ML estimates for known or invented materials:

When the (001) surface of Cs2MgPbSe4 (I-42m) (from the bulk band edges) is calculated with ML-hybrid DFT (HSE06), the E_vac − E_VBM is 4.3 eV.
When a tetragonal Na₂PtI₆(101) slab (P4/mnc, No. 128) (from the bulk band edges) is calculated with ML-r²SCAN+rVV10, the E_vac − E_VBM is 6.1 eV.
We ran ML-DFT (r2SCAN) on the (110) surface of CuInS2 (I-42d) (from the bulk band edges) and found that its E_vac − E_VBM is 5.1 eV.
We ran ML-DFT (r2SCAN) on a rhombohedral BeZr₄(PO₄)₆(0001) slab (R-3, No. 148) (from the bulk band edges) and found that its E_vac − E_VBM is 8.4 eV.
When the (10-11) surface of Y3InSe6 (R3) (from the bulk band edges) is calculated with ML-DFT (r2SCAN), the E_vac − E_VBM is 6.3 eV.
We ran ML-hybrid DFT (HSE06) on a tetragonal CoTiTa₃O₁₀(110) slab (P4₂nm, No. 102) (from the bulk band edges) and found that its E_vac − E_VBM is 5.9 eV.
When an orthorhombic CsCu₂Br₃(110) slab (Cmcm, No. 63) (from the bulk band edges) is calculated with ML-r²SCAN+rVV10, the E_vac − E_VBM is 4.5 eV.
We ran ML-DFT (r2SCAN) on the (211) surface of YAgHfS4 (Imma) (from the bulk band edges) and found that its E_vac − E_VBM is 5.5 eV.
We ran ML-hybrid DFT (HSE06) on a tetragonal YNbO₄(001) slab (I4₁/a, No. 88) (from the bulk band edges) and found that its E_vac − E_VBM is 8.4 eV.
We ran ML-DFT (r2SCAN) on a rhombohedral Rb₃H₆TeO₆Cl₃(01-12) slab (R-3c, No. 167) (from the bulk band edges) and found that its E_vac − E_VBM is 6.6 eV.
We ran ML-DFT (r2SCAN) on a tetragonal CaGa₂O₄(001) slab (P4₁22, No. 91) (from the bulk band edges) and found that its E_vac − E_VBM is 6.1 eV.
When a tetragonal AlPaS₄(118) slab (I4₁/amd, No. 141) (from the bulk band edges) is calculated with ML-hybrid DFT (HSE06), the E_vac − E_VBM is 6.8 eV.
When the (102) surface of MgHg2CdS4 (I-42m) (from the bulk band edges) is calculated with ML-hybrid DFT (HSE06), the E_vac − E_VBM is 6.6 eV.
We ran ML-DFT (r2SCAN) on an orthorhombic RaSiO₃(100) slab (P2₁2₁2₁, No. 19) (from the bulk band edges) and found that its E_vac − E_VBM is 5.9 eV.
When an orthorhombic SrGa₂Se₄(001) slab (Cccm, No. 66) (from the bulk band edges) is calculated with ML-hybrid DFT (HSE06), the E_vac − E_VBM is 4.7 eV.
When an orthorhombic Tl₃CoO₆(001) slab (P2₁2₁2₁, No. 19) (from the bulk band edges) is calculated with ML-hybrid DFT (HSE06), the E_vac − E_VBM is 7.3 eV.
We ran ML-DFT (r2SCAN) on the (110) surface of CsRbKBi (F-43m) (from the bulk band edges) and found that its E_vac − E_VBM is 2.3 eV.
When a triclinic Cs₂Na₃YMgBr₁₀(1-12) slab (P-1, No. 2) (from the bulk band edges) is calculated with ML-DFT (r2SCAN), the E_vac − E_VBM is 6.8 eV.
We ran ML-DFT (r2SCAN) on a triclinic Ni₃(AsO₄)₂(011) slab (P-1, No. 2) (from the bulk band edges) and found that its E_vac − E_VBM is 7.6 eV.
We ran ML-hybrid DFT (HSE06) on a cubic SrSe(210) slab (Fm-3m, No. 225) (from the bulk band edges) and found that its E_vac − E_VBM is 5.1 eV.
When a tetragonal LuTaO₄(101) slab (I4₁/a, No. 88) (from the bulk band edges) is calculated with ML-DFT (r2SCAN), the E_vac − E_VBM is 6.0 eV.
We ran ML-r²SCAN+rVV10 on a monoclinic Cd₂Be₃Se₅(101) slab (C2, No. 5) (from the bulk band edges) and found that its E_vac − E_VBM is 6.0 eV.
When a tetragonal ScMgAsO(001) slab (P4/nmm, No. 129) (from the bulk band edges) is calculated with ML-DFT (r2SCAN), the E_vac − E_VBM is 4.2 eV.
We ran ML-hybrid DFT (HSE06) on the (130) surface of YZnInTeS2 (Cmcm) (from the bulk band edges) and found that its E_vac − E_VBM is 4.8 eV.
When a monoclinic Na₄Al₂O₅(121) slab (P2₁/c, No. 14) (from the bulk band edges) is calculated with ML-hybrid DFT (HSE06), the E_vac − E_VBM is 5.8 eV.
We ran ML-hybrid DFT (HSE06) on an orthorhombic B₅C₂(010) slab (Aea2, No. 41) (from the bulk band edges) and found that its E_vac − E_VBM is 6.0 eV.
When the (131) surface of FeAsO4 (Cmmm) (from the bulk band edges) is calculated with ML-r²SCAN+U, the E_vac − E_VBM is 7.7 eV.
We ran ML-hybrid DFT (HSE06) on a rhombohedral Cs₂Sn₂O₃(10-17) slab (R-3m, No. 166) (from the bulk band edges) and found that its E_vac − E_VBM is 3.0 eV.
We ran ML-r²SCAN+U on a rhombohedral FeWF₆(01-12) slab (R-3, No. 148) (from the bulk band edges) and found that its E_vac − E_VBM is 6.5 eV.
We ran ML-hybrid DFT (HSE06) on a trigonal AlGeCN(01-12) slab (P3m1, No. 156) (from the bulk band edges) and found that its E_vac − E_VBM is 6.0 eV.
We ran ML-hybrid DFT (HSE06) on the (001) surface of BaGa2Se4 (P4/nbm) (from the bulk band edges) and found that its E_vac − E_VBM is 4.4 eV.
When a stillwellite-type PbBPO₅(10-10) slab (from the bulk band edges) is calculated with ML-hybrid DFT (HSE06), the E_vac − E_VBM is 8.8 eV.